Predictions of a model fitted to DFT for materials that may not exist (not first-principles results)

Compound  Symmetry  Functional  Electronic density of states N(E_F) with SO coupling [per eV per atom]
RhAlIn  Imma  ML-r2SCAN  0.28
Sr3Zr2Ge7Sb7  C2/m  ML-r2SCAN  0.23